Estimated by a model fitted to DFT

Crystal; Symmetry; Case; Method; Remark; Result
β-Ga2O3; C2/m; C on Ga's site next to Te on O's site; estimated HSE06; -; E_bind (positive means attraction) for Fermi level at the host's own trapped hole's level 0.7 eV
C; Fd-3m; O on C's site next to Te on C's site; ML-HSE06; -; E_bind (positive means attraction) for O_{C}⁰ + Te_{C}⁰ → (O_{C}-Te_{C})⁰ 5.64 eV
ordered Hf₀.₅Zr₀.₅O₂; Pc; B substitutional on Zr complexed with a Mn substitutional on Zr, an ordered alloy; ML-estimated HSE06; -; E_bind (positive means attraction) for B_{Zr}⁰ + Mn_{Zr}¹⁺ → (B_{Zr}-Mn_{Zr})¹⁺ 0.79 eV
hexagonal boron nitride; -; Zn substitutional on B complexed with interstitial Cl; surrogate HSE06; -; E_bind (positive means attraction) for Fermi energy at the conduction band edge 0.13 eV
corundum (aluminum(III) oxide); -; La substitutional on Al complexed with interstitial Be; surrogate HSE06; -; E_bind (positive means attraction) for La_{Al}⁰ + Beᵢ²⁺ → (La_{Al}-Beᵢ)²⁺ 0.36 eV
c-diindium trioxide; -; C substitutional on O complexed with a Cl substitutional on O; ML-HSE06; shallow levels aren't counted; (3+/1+) transition level above the valence band 2.39 eV
m-hafnium(IV) oxide; -; Fe substitutional on Hf complexed with interstitial N; ML-HSE06; shallow levels aren't counted; (1−/2−) double acceptor level above the valence band 3.24 eV
bixbyite yttrium sesquioxide; -; Ca substitutional on Y complexed with interstitial C; surrogate HSE06; -; E_bind (positive means attraction) for Ca_{Y}¹⁻ + Cᵢ⁴⁺ → (Ca_{Y}-Cᵢ)³⁺ 1.8 eV
MgO; Fm-3m; Al on Mg's site next to interstitial F; ML-HSE06; shallow levels aren't counted; (1+/0) donor level above the valence band 0.69 eV
baddeleyite (zirconium(IV) oxide); -; Ga substitutional on Zr complexed with a Mo substitutional on Zr; ML-predicted HSE06; shallow levels aren't counted; (1+/0) donor level above the valence band 3.01 eV
zinc-blende GaP; F-43m; B on Ga's site next to O on P's site; ML-estimated HSE06; shallow levels aren't counted; (1+/1−) transition level below the conduction band 0.81 eV
zircon-type ZrSiO₄; -; diffusion of interstitial Ga, charge state +3; estimated r2SCAN; -; migration barrier 0.3 eV
4H-carborundum; -; C-vacancy-assisted migration of C-site Zn, charge state -2; ML-estimated HSE06; -; migration barrier 4.45 eV
wurtzite gallium mononitride; P6₃mc; Ga vacancy complexed with a native N interstitial; ML-estimated HSE06; shallow levels aren't counted; (1−/2−) double acceptor level above the valence band 2.63 eV
2H-aluminium nitride; -; C substitutional on N complexed with a Zn substitutional on Al; ML-predicted HSE06; shallow levels aren't counted; (0/1−) acceptor level above the valence band 1.46 eV
indium gallium zinc oxide; P2/m; As substitutional on Ga complexed with a Nb substitutional on Zn, an ordered alloy; ML-estimated HSE06; -; E_bind (positive means attraction) for As_{Ga}¹⁺ + Nb_{Zn}¹⁺ → (As_{Ga}-Nb_{Zn})²⁺ 0.14 eV